At the ML-r2SCAN+rVV10 with HSE06 band edges level, Tb (0001)/Ca₂Al₂O₅ (110) (remark: this method failed a lab check; 4f levels left out) shows an electron barrier of 1.49 eV. According to ML-r2SCAN on a learned potential's paths, B migration by the vacancy mechanism in AlB8 [P-1] (path: the easiest) has a migration barrier of 1.26 eV. At the ML-r²SCAN level, ZnSnSiO5 [P21/c] shows an electronic permittivity of 3.29. According to ML-r2SCAN+rVV10, monolayer MoSSe (Se side down) on Au(100) has a unrelaxed work of separation of 0.73 J/m². According to ML-r2SCAN with HSE06's shift, amorphous Hf46Si41Zr13 oxynitride with 50% N (remark: a learned potential made the glass; this method failed a lab check) has a predicted Tauc gap of 3.59 eV. According to an ML model of a learned potential, Se-Te-Si glass (23 at.% Te and 17 at.% Si, balance Se) has a density of 4.01 g/cm³. At the ML-r²SCAN level, V₂O₃(SO₄)₂ [C2/c, no. 15] (remark: without LO-TO splitting) shows a highest zone-center phonon frequency of 1330 cm-1. At the ML-r2SCAN+rVV10 with HSE06 band edges level, ML α-In₂Se₃ (tetrahedral In down)/Pd (110) (remark: this method failed a lab check) shows an electron barrier of 0.51 eV. At the ML-r2SCAN+rVV10 level, Te-Se-Ge glass (33 at.% Se and 13 at.% Ge, balance Te) (remark: a learned potential made the glass) shows a Young's modulus of 17.2 GPa. According to an ML model of a learned potential, As-Se-Sb glass (30 at.% Se and 8 at.% Sb, balance As) has a density of 4.60 g/cm³. According to ML-r2SCAN with HSE06's shift, Te-Ag-Zr glass (21 at.% Ag and 19 at.% Zr, balance Te) (remark: a learned potential made the glass; this method failed a lab check) has a predicted Tauc gap of 0.98 eV. According to an ML model of the study of a defect (r2SCAN, against HSE06's band edges), a Ti-for-Cd substitution (Ti(Cd)) in cadmium tin diarsenide [I-42d, no. 122] (remark: further charges may be stable) has a defect's formation energy in mid-gap, under the growth that favours it of 1.15 eV.